Rb2SrI2Cl2 (I4/mmm, No. 139)
functional: ML-r2SCAN shifted to the HSE06 gap + spin-orbit coupling
birefringence at long wavelengths: 0.028

BaPbF4 (P4/nmm, No. 129)
functional: ML-r2SCAN+rVV10 shifted to the HSE06 gap
birefringence at long wavelengths: 0.0143

Sr2CaAlO4Cl (Fmmm, No. 69)
functional: ML-r2SCAN shifted to the HSE06 gap
birefringence at long wavelengths: 0.0112

MnFeVO5 (Cmc21, No. 36)
functional: ML-r2SCAN+U shifted to the HSE06 gap
birefringence at long wavelengths: 0.103

CsNpH2Br8 (P-1, No. 2)
functional: ML-r2SCAN+rVV10 shifted to the HSE06 gap
birefringence at long wavelengths: 0.082

Li2Ca2(CO3)3 (R3, No. 146)
functional: ML-r2SCAN shifted to the HSE06 gap
birefringence at long wavelengths: 0.106

C28H40N2 (P-1, No. 2)
functional: ML-r2SCAN+rVV10 shifted to the HSE06 gap
birefringence at long wavelengths: 0.218

CaInBO4 (P21/m)
functional: ML-r2SCAN shifted to the HSE06 gap
birefringence at long wavelengths: 0.041

CsLuCdS3 (Cmcm, No. 63)
functional: ML-r2SCAN+rVV10 shifted to the HSE06 gap
birefringence at long wavelengths: 0.102

BaNiP6N2O22 (P21/c, No. 14)
functional: ML-r2SCAN shifted to the HSE06 gap
birefringence at long wavelengths: 0.076

Y2Ge4CN6 (P21/c, No. 14)
functional: ML-r2SCAN shifted to the HSE06 gap
birefringence at long wavelengths: 0.043

Zn2TiO4 (Pbam)
functional: ML-r2SCAN shifted to the HSE06 gap
birefringence at long wavelengths: 0.097

Rb2TeOF4 (Cmcm, No. 63)
functional: ML-r2SCAN shifted to the HSE06 gap
birefringence at long wavelengths: 0.060

CsEuAsS3 (P21/c)
functional: ML-r2SCAN+rVV10 shifted to the HSE06 gap
birefringence at long wavelengths: 0.162

Sr2La2MgMnO8 (Amm2)
functional: ML-r2SCAN+U shifted to the HSE06 gap
birefringence at long wavelengths: 0.053

YSn4Bi7F32 (P21)
functional: ML-r2SCAN+rVV10 shifted to the HSE06 gap
birefringence at long wavelengths: 0.0199